## a-Ga16As15Te31Se38
an ML model of a learned potential results
ρ: 4.9 g/cm^3

## amorphous Ti67Si33 oxide
an ML model of a learned potential results
ρ: 3.4 g/cm^3